Sr0.5Pb0.5Ti0.75Ge0.25O3/LaInO3 heterostructure on BaZrO3(001); an ML model of a dielectric-dependent hybrid+SOC (remark: this method failed a lab check); conduction band offset Ec(LaInO3) − Ec(Sr0.5Pb0.5Ti0.75Ge0.25O3) 1.4 eV
SrSnO3/SrxCa1−xHfO3 (x = 0.5) heterostructure on GdScO3(001); an ML model of a dielectric-dependent hybrid+SOC (remark: this method failed a lab check); conduction band offset Ec(Sr0.5Ca0.5HfO3) − Ec(SrSnO3) 2.2 eV
Ba0.5Pb0.5Hf0.25Sn0.75O3/AgNbO3 heterostructure on SrHfO3(001); an ML model of a dielectric-dependent hybrid+SOC (remark: this method failed a lab check); conduction band offset Ec(AgNbO3) − Ec(Ba0.5Pb0.5Hf0.25Sn0.75O3) -1.4 eV
LaAl0.25Sc0.75Se3/LaAl0.25Lu0.75O3 on LSAT(001); an ML model of a dielectric-dependent hybrid+SOC (remark: this method failed a lab check); conduction band offset Ec(LaAl0.25Lu0.75O3) − Ec(LaAl0.25Sc0.75Se3) 2.2 eV
KNbO3/PbTiO3 heterostructure on YInO3(001); an ML model of a dielectric-dependent hybrid+SOC (remark: this method failed a lab check); conduction band offset Ec(PbTiO3) − Ec(KNbO3) 0.4 eV
NaTaO3/LaInO3 heterostructure on LaAl0.75Sc0.25O3(001); an ML model of a dielectric-dependent hybrid+SOC (remark: this method failed a lab check); conduction band offset Ec(LaInO3) − Ec(NaTaO3) 1.1 eV
SrxCa1−xSnO3 (x = 0.5)/KTaO3 heterostructure on KNbO3(001); an ML model of a dielectric-dependent hybrid+SOC (remark: this method failed a lab check); conduction band offset Ec(KTaO3) − Ec(Sr0.5Ca0.5SnO3) -0.4 eV
LaScO3/BaSnO3 heterostructure on PbZrO3(001); an ML model of a dielectric-dependent hybrid+SOC (remark: this method failed a lab check); conduction band offset Ec(BaSnO3) − Ec(LaScO3) -3.5 eV
AgNbO3/AgTaO3 on CaZr0.5Ge0.5O3(001); an ML model of a dielectric-dependent hybrid+SOC (remark: this method failed a lab check); conduction band offset Ec(AgTaO3) − Ec(AgNbO3) 0.8 eV
Ba0.5Pb0.5SnO3/LaAl0.25Sc0.75O3 on SrGeO3(001); an ML model of a dielectric-dependent hybrid+SOC (remark: this method failed a lab check); conduction band offset Ec(LaAl0.25Sc0.75O3) − Ec(Ba0.5Pb0.5SnO3) 2.8 eV
BaxPb1−xZrO3 (x = 0.5)/BaSnxGe1−xO3 (x = 0.5) heterostructure on LaScO3(001); an ML model of a dielectric-dependent hybrid+SOC (remark: this method failed a lab check); conduction band offset Ec(BaSn0.5Ge0.5O3) − Ec(Ba0.5Pb0.5ZrO3) -2.9 eV
BaSnO3/SrZrxGe1−xO3 (x = 0.5) heterostructure on SrHfO3(001); an ML model of a dielectric-dependent hybrid+SOC (remark: this method failed a lab check); conduction band offset Ec(SrZr0.5Ge0.5O3) − Ec(BaSnO3) 3.3 eV
AgTaO3/Ba0.5Pb0.5HfO3 on SrTiO3(001); an ML model of a dielectric-dependent hybrid+SOC (remark: this method failed a lab check); conduction band offset Ec(Ba0.5Pb0.5HfO3) − Ec(AgTaO3) 0.6 eV
NaNbO3/LaGaxSc1−xO3 (x = 0.25) heterostructure on PbTiO3(001); an ML model of a dielectric-dependent hybrid+SOC (remark: this method failed a lab check); conduction band offset Ec(LaGa0.25Sc0.75O3) − Ec(NaNbO3) 3.1 eV
Sr0.5Ca0.5HfO3/Ba0.5Ca0.5SnO3 on SrSnO3(001); an ML model of a dielectric-dependent hybrid+SOC (remark: this method failed a lab check); conduction band offset Ec(Ba0.5Ca0.5SnO3) − Ec(Sr0.5Ca0.5HfO3) -2.7 eV
LaxY1−xScO3 (x = 0.5)/BaxCa1−xTiO3 (x = 0.5) heterostructure on AgNb0.75Sb0.25O3(001); an ML model of a dielectric-dependent hybrid+SOC (remark: this method failed a lab check); conduction band offset Ec(Ba0.5Ca0.5TiO3) − Ec(La0.5Y0.5ScO3) -2.8 eV
La0.5Bi0.5Al0.5Sc0.5O3/PbSnO3 on AgNbO3(001); an ML model of a dielectric-dependent hybrid+SOC (remark: this method failed a lab check); conduction band offset Ec(PbSnO3) − Ec(La0.5Bi0.5Al0.5Sc0.5O3) -0.7 eV
PbZrO3/BaHf0.75Sn0.25O3 on YScO3(001); an ML model of a dielectric-dependent hybrid+SOC (remark: this method failed a lab check); conduction band offset Ec(BaHf0.75Sn0.25O3) − Ec(PbZrO3) 1.7 eV
BaHfxGe1−xO3 (x = 0.5)/SrZrxHf1−xO3 (x = 0.5) heterostructure on Ca0.5Pb0.5Zr0.5Hf0.5O3(001); an ML model of a dielectric-dependent hybrid+SOC (remark: this method failed a lab check); conduction band offset Ec(SrZr0.5Hf0.5O3) − Ec(BaHf0.5Ge0.5O3) -0.3 eV
LaAlxSc1−xO3 (x = 0.5)/KxNa1−xTaO3 (x = 0.5) heterostructure on BaTiO3(001); an ML model of a dielectric-dependent hybrid+SOC (remark: this method failed a lab check); conduction band offset Ec(K0.5Na0.5TaO3) − Ec(LaAl0.5Sc0.5O3) -2.5 eV
AgTaO3/NaNbO3 on AgNbO3(001); an ML model of a dielectric-dependent hybrid+SOC (remark: this method failed a lab check); conduction band offset Ec(NaNbO3) − Ec(AgTaO3) -0.5 eV
KxAg1−xTaO3 (x = 0.5)/CaHfO3 heterostructure on Ca0.5Pb0.5HfO3(001); an ML model of a dielectric-dependent hybrid+SOC (remark: this method failed a lab check); conduction band offset Ec(CaHfO3) − Ec(K0.5Ag0.5TaO3) 2.6 eV
BaxSr1−xHfO3 (x = 0.5)/SrSnO3 heterostructure on GdScO3(001); an ML model of a dielectric-dependent hybrid+SOC (remark: this method failed a lab check); conduction band offset Ec(SrSnO3) − Ec(Ba0.5Sr0.5HfO3) -1.7 eV
NaTaO3/SrSnO3 heterostructure on LSAT(001); an ML model of a dielectric-dependent hybrid+SOC (remark: this method failed a lab check); conduction band offset Ec(SrSnO3) − Ec(NaTaO3) 0.0 eV